{"compound": "NiAs (101̄1) grown on HfS₂ (0001)", "method": "ML-r²SCAN+rVV10", "remark": "this method failed a lab check", "W_sep [J/m^2]": 0.77}
{"compound": "Cu (111) grown on LaZn (100)", "method": "ML-r²SCAN+rVV10", "remark": "this method failed a lab check", "W_sep [J/m^2]": 2.68}
{"compound": "Fdd2 Y3Ge5(011) on P63/mmc CuScO2(10-10)", "method": "ML-r²SCAN+rVV10", "remark": "this method failed a lab check", "W_sep [J/m^2]": 1.08}
{"compound": "Im-3m K(100) on Pbca ZnSb(010)", "method": "ML-r²SCAN+rVV10", "remark": "this method failed a lab check", "W_sep [J/m^2]": 0.84}
{"compound": "R-3m CsICl2(10-11) on R-3m Cs2O(0001)", "method": "ML-r²SCAN+rVV10", "remark": "this method failed a lab check", "W_sep [J/m^2]": 0.49}
{"compound": "Fm-3m HfC(100) on Pnma ScAlO3(001)", "method": "ML-r²SCAN+rVV10", "remark": "this method failed a lab check", "W_sep [J/m^2]": 1.41}
{"compound": "rhombohedral MoS₂ (0001) grown on Ag₂O₃ (010)", "method": "ML-r²SCAN+rVV10", "remark": "this method failed a lab check", "W_sep [J/m^2]": 0.87}
{"compound": "MgO (100) grown on Sb₂Se₃ (101)", "method": "ML-r²SCAN+rVV10", "remark": "this method failed a lab check", "W_sep [J/m^2]": 0.27}
{"compound": "F-43m GaP(110) on Pnna GeAsSe(001)", "method": "ML-r²SCAN+rVV10", "remark": "this method failed a lab check", "W_sep [J/m^2]": 0.27}
{"compound": "CdAs₂ (110) grown on Cu (111), fit 2", "method": "ML-r²SCAN+rVV10", "remark": "this method failed a lab check", "W_sep [J/m^2]": 1.56}
{"compound": "In (101) grown on BaSi₂O₅ (100)", "method": "ML-r²SCAN+rVV10", "remark": "this method failed a lab check", "W_sep [J/m^2]": 0.39}
{"compound": "Cmcm ScSi(001) on P63/mmc Ti2AlN(0001)", "method": "ML-r²SCAN+rVV10", "remark": "this method failed a lab check", "W_sep [J/m^2]": 3.38}
{"compound": "Si₃Ge (110) [diamond structure (100)] grown on BaSnO₃ (100)", "method": "ML-r²SCAN+rVV10", "remark": "this method failed a lab check", "W_sep [J/m^2]": 2.33}
{"compound": "hexagonal La (0001) grown on HfSe₂ (0001)", "method": "ML-r²SCAN+rVV10", "remark": "this method failed a lab check", "W_sep [J/m^2]": 1.69}
{"compound": "PrH₂ (111) grown on TiO₂ (101) (I4₁/amd)", "method": "ML-r²SCAN+rVV10", "remark": "this method failed a lab check", "W_sep [J/m^2]": 1.54}
{"compound": "Ba₂PbO₄ (001) grown on TiO₂ (100) (P4₂/mnm)", "method": "ML-r²SCAN+rVV10", "remark": "this method failed a lab check", "W_sep [J/m^2]": 0.44}
{"compound": "Ti₈C₅ (011̄2) grown on ErAuSn (110)", "method": "ML-r²SCAN+rVV10", "remark": "this method failed a lab check", "W_sep [J/m^2]": 2.37}
{"compound": "LiI (100) grown on RuAs₂ (010)", "method": "ML-r²SCAN+rVV10", "remark": "this method failed a lab check", "W_sep [J/m^2]": 0.37}
{"compound": "Ca₄As₂O (001) grown on ScPd₃ (100)", "method": "ML-r²SCAN+rVV10", "remark": "this method failed a lab check", "W_sep [J/m^2]": 2.00}
{"compound": "P42/mcm AgTaF6(001) on Pn-3m Cu2O(111)", "method": "ML-r²SCAN+rVV10", "remark": "this method failed a lab check", "W_sep [J/m^2]": 0.83}
{"compound": "YScO₃ (100) grown on Ti₃AlC₂ (0001)", "method": "ML-r²SCAN+rVV10", "remark": "this method failed a lab check", "W_sep [J/m^2]": 2.80}
{"compound": "Zr (0001) grown on InGaO₃ (0001)", "method": "ML-r²SCAN+rVV10", "remark": "this method failed a lab check", "W_sep [J/m^2]": 4.36}
{"compound": "Li₂PdO₂ (011) grown on WS₂ (0001)", "method": "ML-r²SCAN+rVV10", "remark": "this method failed a lab check", "W_sep [J/m^2]": 0.44}
{"compound": "Pb (100) grown on ZnGeAs₂ (110)", "method": "ML-r²SCAN+rVV10", "remark": "this method failed a lab check", "W_sep [J/m^2]": 0.77}
{"compound": "BaSnO₃ (110) grown on Ag₂SiO₃ (010), fit 2", "method": "ML-r²SCAN+rVV10", "remark": "this method failed a lab check", "W_sep [J/m^2]": 1.77}
{"compound": "Sn (101) grown on YRh₂ (110)", "method": "ML-r²SCAN+rVV10", "remark": "this method failed a lab check", "W_sep [J/m^2]": 3.10}
{"compound": "LaSe (100) grown on KCl (100)", "method": "ML-r²SCAN+rVV10", "remark": "this method failed a lab check", "W_sep [J/m^2]": 0.35}
{"compound": "TaS₂ (0001) grown on Bi₂Te₂S (0001)", "method": "ML-r²SCAN+rVV10", "remark": "this method failed a lab check", "W_sep [J/m^2]": 0.29}
{"compound": "Ni₃C (011̄2) grown on NaH (100)", "method": "ML-r²SCAN+rVV10", "remark": "this method failed a lab check", "W_sep [J/m^2]": 1.66}
{"compound": "Fm-3m NbN(100) on R-3c Ba3W2O9(11-20)", "method": "ML-r²SCAN+rVV10", "remark": "this method failed a lab check", "W_sep [J/m^2]": 0.65}
{"compound": "NaCl (100) grown on RbI (100)", "method": "ML-r²SCAN+rVV10", "remark": "this method failed a lab check", "W_sep [J/m^2]": 0.18}
{"compound": "NbB₂ (0001) grown on SrCl₂ (111)", "method": "ML-r²SCAN+rVV10", "remark": "this method failed a lab check", "W_sep [J/m^2]": 0.71}